{"compound": "Ra₂In₄Sn₅", "space_group": "Immm", "method": "ML-DFT-r2SCAN", "reflectance (450 nm) [%]": 67}
{"compound": "CuTaSe₂", "space_group": "P6₃/mmc", "method": "ML-r2SCAN shifted to the HSE06 gap", "birefringence at 589 nm": 0.6}
{"compound": "NaBe₇Ge₇PN₁₆", "space_group": "P1", "method": "ML-r2SCANh", "density [g/cm³]": 4.6}
{"compound": "Ti₂TaPd₈", "space_group": "C2/m", "method": "ML-DFT-r2SCAN", "longitudinal sound speed [km/s]": 4.9}
{"compound": "K₂CrF₅", "space_group": "Pnma", "system": "(001) surface plane, from the bulk band edges", "method": "ML-DFT-HSE06", "electron affinity [eV]": 0.5}
{"compound": "Rb₂KMn(CN)₆", "space_group": "P1̄", "method": "ML-r2SCAN shifted to the HSE06 gap", "efficiency of an ideal solar cell 0.5 μm thick by direct absorption [%]": 1}
{"compound": "amorphous titanium lanthanum niobium oxide (La/(Ti+La+Nb) = 0.24, Nb/(Ti+La+Nb) = 0.21)", "method": "ML-r2SCAN+rVV10", "remark": "a learned potential made the glass", "mean coordination of the cations": 6.2}
{"compound": "SrCu₂₈Pt₇", "space_group": "C222₁", "method": "ML-DFT-r2SCAN", "interband ε2 (3 eV)": 11}